{"compound": "LiCrSi2O6", "space_group": "C2/c", "method": "ML-r2SCAN+U", "predicted energy band gap [eV]": 3.47}
{"compound": "Ba4Nb12O19", "space_group": "I4/mmm", "method": "ML-r2SCAN", "ωp [eV]": 2.36}
{"compound": "tetragonal RuO2(110)/hexagonal Zn(0001) junction", "method": "ML-r2SCAN+rVV10", "remark": "this method failed a lab check", "separation work [J/m2]": 1.56}
{"compound": "Ti2In5/Si(001) interface, with interfacial As", "method": "ML-r2SCAN with HSE06 band edges", "remark": "this method failed a lab check", "n-type SBH [eV]": 0.34}
{"compound": "Ta2C on SiGe(001)", "method": "ML-r2SCAN", "interfacial energy σ [J/m2]": 1.34}
{"compound": "nickel indium gallium oxide Ni3InGaO6", "space_group": "R3m", "system": "substitutional vanadium on the nickel site", "method": "ML-HSE06", "remark": "further charges may be stable", "(0/+) defect level above the top of the valence band [eV]": 2.34}
{"compound": "HfZrPd2Sn2 intermetallic", "space_group": "Pm", "method": "ML-r2SCAN", "hole effective mass [m_0]": 0.73}
{"compound": "PtSn2 on GaAs(001)", "method": "ML-r2SCAN with HSE06 band edges", "remark": "this method failed a lab check", "n-type SBH [eV]": 0.75}
{"compound": "Ti2MnSc intermetallic", "space_group": "Fm-3m", "system": "(110)-oriented surface", "method": "an ML model of the study of adsorption in HSE06 (starting from r2SCAN's structures)", "E_ads(N) from HSE06 [eV]": -3.06}
{"compound": "RbInVF6", "space_group": "Imma", "method": "ML-r2SCAN+U", "ΔHf [eV atom⁻¹]": -2.97}
{"compound": "Cu3Au(111) on IrSi(011) (MnP structure)", "method": "ML-r2SCAN+rVV10", "remark": "this method failed a lab check", "ideal work of separation (W_sep) [J/m2]": 2.87}
{"compound": "ruthenium iron oxide RuFeO4", "space_group": "I41md", "system": "(100)-oriented surface", "method": "ML-r2SCAN+U+rVV10", "valence band maximum below the vacuum level [eV]": 6.72}
{"compound": "ZrRu₂O₇", "space_group": "Pnna", "system": "Nd atom occupying a Ru lattice site", "method": "ML-r2SCAN+rVV10 with HSE06 band edges", "remark": "further charges may be stable; 4f levels left out", "(0/+) defect level above the top of the valence band [eV]": 0.77}
{"compound": "Ca2PtPbO6", "space_group": "P21/c", "system": "Pt on Pb's site", "method": "ML-HSE06", "remark": "further charges may be stable", "(−/0) defect level above the top of the valence band [eV]": 1.90}
{"compound": "largely disordered Be3Ni gate on amorphous Al2O3", "method": "ML-r2SCAN", "remark": "a learned potential made the glass; this method failed a lab check", "effective work function [eV]": 3.98}
{"compound": "In0.375Al0.625Sb–Hg0.0625Cd0.75Mg0.1875Se heterointerface, coherently strained to (001)-oriented GaSb", "method": "ML-HSE06+SOC", "remark": "this method failed a lab check", "Ec(Hg0.0625Cd0.75Mg0.1875Se) - Ec(In0.375Al0.625Sb) [eV]": -1.09}
{"compound": "Pd(111)–LaOCl(001) (matlockite type) interface", "method": "ML-r2SCAN+rVV10 with HSE06 band edges", "n-type SBH [eV]": 2.24}
{"compound": "gadolinium molybdenum oxide Gd7Mo7O30", "space_group": "Imm2", "system": "(130)-oriented surface, from the bulk band edges", "method": "ML-HSE06", "valence band maximum below the vacuum level [eV]": 5.51}
{"compound": "Sb4Si3O12", "space_group": "I-43d", "system": "at 300 K", "method": "ML-r2SCAN", "phonon thermal conductivity of the isotopically pure crystal [W m-1 K-1]": 2.74}
{"compound": "KNa2AgBr2O", "space_group": "Pbcn", "method": "ML-r2SCAN+rVV10", "bulk modulus B0 [GPa]": 26.4}
{"compound": "Ba2TeSe5", "space_group": "P21212", "method": "ML-r2SCAN+rVV10", "electron effective mass m* [m_0]": 0.40}
{"compound": "cubic Pb(100) on monoclinic LaNbO4(010)", "method": "ML-r2SCAN+rVV10 with HSE06 band edges", "remark": "this method failed a lab check", "n-type SBH [eV]": 0.97}
{"compound": "Pb3GeO5", "space_group": "P21", "system": "substitutional carbon on the oxygen site (C(O))", "method": "ML-HSE06", "remark": "further charges may be stable", "(0/+) defect level above the top of the valence band [eV]": 1.76}
{"compound": "Bi3Y gate on amorphous HfO2", "method": "ML-r2SCAN", "remark": "a learned potential made the glass; this method failed a lab check", "effective work function [eV]": 3.68}